Estimates, from a fitted model

For each compound: ML-estimated bulk modulus K [GPa]; ML-estimated nanoindentation hardness [gigapascals]
Se2TlIn0.25Yb0.75 = 38, 1.5
Ge2 Nd2 Zn1 = 79, 4.5
Sc0.5Zr0.44F3.56 (Pm-3m) = 67, 3.6
KNiBr3 = 20, 0.80
SrNiGe2O6 (C2/c) = 110, 6.6
Ce2Nd2Te2Ir5 = 110, 5.0
Cl3 Na1 Ni1 = 24, 1.0
Ag1 Dy1 Se2 (R-3m) = 56, 1.3
Te0.94Se0.06O2 = 51, 3.7
Cd4Sb2S9 = 34, 1.7
Hf1 O5 Pr2 (P21/c) = 140, 8
Li11 Sb5 Zn2 = 31, 2.8
Si39 Sr7 = 80, 6.6
Mg0.46Fe0.54O = 150, 6.2
B2 Pt2 Sn1 Y1 = 180, 8
As9 Eu6 Na1 Zn7 = 51, 3.5
Bi3 Fe1 = 51, 1.5
O1 Sb2 = 52, 2.6
Ag3 V1 = 100, 1.8
Yb2Ti1.9V0.1O7 = 210, 13
H1 Mo3 Ni2 = 270, 9
Cr1 Ni1 Zr1 = 150, 8.0
Ho6 Ni3 O14 Sb2 V2 = 130, 9
Li2 Ni3 Tm3 = 64, 2.7